Properties of Cs4Sn5O8
ML-estimated formation enthalpy: -1.75 eV/atom
Properties of Nb3Br7
ML-estimated formation enthalpy: -1.13 eV/atom